Machine-learning estimates, not calculations

Ga3PO7 (11-20) covered by CuGaS2 (101) by ML-r2SCAN+rVV10 → ideal work of separation 0.98 J m-2
R-3 CaSnO3(10-14) on Fm-3m K2Te(110) by ML-r2SCAN+rVV10 → ideal work of separation 0.87 J m-2
W5Si3 (101) covered by LaZn (110) by ML-r2SCAN+rVV10 → ideal work of separation 3.05 J m-2
Bi12GeO20 (110) covered by CaZrO3 (001) by ML-r2SCAN+rVV10 → ideal work of separation 1 J m-2
zircon-type YPO4 (100)/Ir (001) interface by ML-r2SCAN+rVV10 (remark: this method failed a lab check: a work of adhesion's change between two substrates) → ideal work of separation 0.97 J m-2
AlP (111)A covered by Hf5Si3 (0001) by ML-r2SCAN+rVV10 (remark: this method failed a lab check: work of separation) → ideal work of separation 2.94 J m-2
LaRh2 (100) covered by HoMg (100) by ML-r2SCAN+rVV10 → ideal work of separation 3.31 J m-2
W2C (010) covered by Li (110) by ML-r2SCAN+rVV10 → ideal work of separation 2.95 J m-2
C2/m Gd3BiO3(100) on P21/c Ba2Bi2O5(100) by ML-r2SCAN+rVV10 → ideal work of separation 1.12 J m-2
ScAlO3 (110) covered by Cu (111) by ML-r2SCAN+rVV10 (remark: this method failed a lab check: work of separation) → ideal work of separation 1.02 J m-2
RbTmS2 (10-14) covered by BeO (10-10) by ML-r2SCAN+rVV10 → ideal work of separation 0.87 J m-2
MoGe2 (100) covered by PdGe (101) by ML-r2SCAN+rVV10 → ideal work of separation 3.24 J m-2